Estimates, from a fitted model

Columns: ML-estimated direct gap [eV]; ML-estimated thermal conductivity [W/(m K)]
Er3PrS6 = 2.08 1.5
K2S3Sn (space group C2/c) = 3.36 1.2
CuScSe2 = 1.60 2.2
MnSTe = 1.10 1.9
NbCuO2 = 1.22 11
HgIn2O4 = 2.16 6.7
Mg2PBr = 3.23 3.0
Si0.084P0.1336Ge0.7573Sn0.025 = 1.01 3.5
TbSI = 3.49 1.6
LiAsN2 = 5.04 23
Ni0.92Cr0.08WO4 = 2.83 4.0
Nb0.5Hf0.5N1.18O0.82 = 2.26 4.2
PbRbSbSe3 (space group Pmn21) = 1.54 0.46
Zn8V4Nb3Sm3O30 = 3.92 1.4
BeSb2Si (space group I-42d) = 1.53 36
IrCrS4 = 1.29 11